Surrogate-model predictions

ML-estimated r²SCAN+rVV10 run on tetragonal Mo3B2 (201) on top of orthorhombic Rb2P3 (111) (remark: this method failed a lab check: work of separation) finished: work of separation W_sep = 1.35 J/m²
ML-estimated r²SCAN+rVV10 run on hexagonal Tb (0001) on top of tetragonal ZrO2 (001) (remark: this method failed a lab check: work of separation) finished: work of separation W_sep = 2.2 J/m²
ML-estimated r²SCAN+rVV10 run on Ag (001)/Ta-ended TaN (10−11) (tungsten carbide type) stack (remark: this method has passed no lab check, and failed one on pairs that react) finished: work of separation W_sep = 2.82 J/m²
ML-estimated r²SCAN+rVV10 run on tetragonal RuO2 (110) on top of cubic SrS (100) (remark: this method failed a lab check: work of separation) finished: work of separation W_sep = 0.93 J/m²
ML-estimated r²SCAN+rVV10 run on P-3m1 Ni2In3(01-11) on Cmce Ba5Sb4(100) (remark: this method failed a lab check: work of separation) finished: work of separation W_sep = 1.3 J/m²
ML-estimated r²SCAN+rVV10 run on tetragonal YPO4 (100) on top of trigonal La2O3 (0001) finished: work of separation W_sep = 1.42 J/m²
ML-estimated r²SCAN+rVV10 run on hexagonal Ti2InN (0001) on top of cubic TmIn3 (111) finished: work of separation W_sep = 3.13 J/m²
ML-estimated r²SCAN+rVV10 run on orthorhombic IrGe (011) on top of tetragonal TaO2 (110) finished: work of separation W_sep = 1.29 J/m²